A fitted model's guesses for known or invented materials.

At the ML-HSE06, on the structure from r2SCAN+U, of the electrons alone, at long wavelengths level, monoclinic Sr2SbGaO6 (P2_1/m) shows a refractive index of 1.96.